Properties predicted by machine learning for materials that may not exist (not calculations).

ML-r²SCAN+rVV10 run on In(101) on Sr-ended SrMoO3(001) (cubic perovskite structure) (remark: this method failed a lab check) finished: work of separation (WoS) = 0.89 J m-2